| Compound | Symmetry | Functional | Imaginary dielectric function ε_2 (interband only) at 5 eV |
|---|---|---|---|
| Sc-Rh-Ir compound ScRhIr2 | #123 | ML-r²SCAN | 11.2 |